formula & symmetry & functional & predicted VBM–CBM gap [eV] \\
\hline
Be$_{3}$SiAs$_{2}$Te$_{2}$ & Cmm2 & ML-hybrid DFT (HSE06) & 1.50 \\